Calculated results with some random noise added

A germanium-for-lanthanum substitution complexed with a native oxygen interstitial in hexagonal La<sub>2</sub>O<sub>3</sub> [P-3m1, no. 164] was studied in approximate hybrid DFT (HSE06) (remark: the host may rearrange around Ge_La–O_i(-3); some electrons of Ge_La–O_i(-5) may be the host's own; the host may rearrange around Ge_La–O_i(-5)), where its transition level above valence band (-3/-5) equals 4.79 eV.